InAl4As5 [I-4, tetragonal], neutral vacancy on the Al sublattice, Al-rich / ML-r²SCAN+rVV10 / energy of formation 4.53 eV
Sr4Hf2Mg2W3O19 [P21/c, monoclinic], neutral vacancy on the O sublattice, O-rich / ML-r²SCAN / energy of formation 5.78 eV